These calculated values have been blurred a little, so none is exact

Q: What does approximate HSE06 give for W at a site normally held by Hf adjacent to an interstitial O atom in HfZrO4 in Pc (an ordered alloy)?
A: The binding energy (positive if they attract) (W_Hf(+2) + O_i(-2) → W_Hf–O_i(0)) is 0.62 eV.

Q: What does approximate HSE06 give for interstitial O directly beside one Al atom in place of a host Ga atom in β-Ga2O3 in C2/m?
A: The reaction energy gain for Al_Ga(0) + O_i(-2) → Al_Ga–O_i(-2) is -0.09 eV.

Task: estimate the approximate HSE06 result for the N_B-O_N pair in hexagonal BN.
Answer: binding energy of the neutral pair 3.71 eV

Task: estimate the approximate HSE06 result for the Mg_Ti-H_i complex in rutile TiO2 (remark: sensitive to the host's soft mode).
Answer: complex binding energy with E_F at the host's own trapped electron's level -0.12 eV

Q: What does approximate HSE06 give for a single Sc atom replacing Al in the first coordination shell of Zr at a site normally held by Al in wurtzite AlN in P63mc?
A: The binding energy evaluated at mid-gap is 0.03 eV.

Q: What does approximate HSE06 give for Ti on Zr's site next to interstitial F in monoclinic ZrO2 in P21/c (remark: the host may rearrange around Ti_Zr–F_i(0); Ti_Zr–F_i can rearrange into a lower defect; the host may rearrange around F_i(0); F_i can rearrange into a lower defect)?
A: The binding energy of the complex formed via Ti_Zr(0) + F_i(0) → Ti_Zr–F_i(0) is 0.33 eV.

Q: What does approximate HSE06 give for Y replacing an Al atom beside Ge on the Al site in α-Al2O3 in R-3c?
A: The binding energy of the neutral pair is -0.29 eV.

Task: estimate the approximate HSE06 result for the V_Zn-H_i pair in zinc-blende ZnSe.
Answer: fixed-charge binding energy for v_Zn(-2) + H_i(+1) → v_Zn–H_i(-1) 1.87 eV

Task: estimate the approximate HSE06 result for N on Te's site next to a vacancy of Zn in ZnTe in F-43m (remark: N_Te–v_Zn can rearrange into a lower defect).
Answer: defect-pair binding energy for N_Te(-1) + v_Zn(0) → N_Te–v_Zn(-1) 0.25 eV

Task: estimate the approximate HSE06 result for a vacant O site next to a V_O vacancy in hafnon (HfSiO4).
Answer: fixed-charge binding energy (q = 0) 0.36 eV

Task: estimate the approximate HSE06 result for one Ca atom in place of a host Ga atom directly beside substitutional Ge on the Ga site in wurtzite GaN in P63mc.
Answer: energy lowering upon pairing, Ca_Ga(-1) + Ge_Ga(+1) → Ca_Ga–Ge_Ga(0) 0.62 eV

Task: estimate the approximate HSE06 result for the Si_Hf-O_i complex in monoclinic HfO2.
Answer: pair binding energy (Si_Hf(0) + O_i(0) → Si_Hf–O_i(0)) 0.54 eV

Task: estimate the approximate HSE06 result for the nearest-neighbour configuration of one B atom in place of a host Si atom and Ga occupying one Si site in diamond cubic Si in Fd-3m.
Answer: binding energy (positive if they attract) (Fermi level at mid-gap) -0.72 eV

Q: What does approximate HSE06 give for the Be vacancy paired with the O vacancy in wurtzite BeO?
A: The neutral complex dissociation energy is 8.2 eV.

Task: estimate the approximate HSE06 result for N on the O sublattice adjacent to a single P atom replacing Si in α-quartz SiO2.
Answer: binding energy in the neutral charge state 5.18 eV

Q: What does approximate HSE06 give for Al on Si's site next to C on N's site in orthorhombic Si2N2O?
A: The Fermi-level-dependent binding energy at mid-gap is -0.95 eV.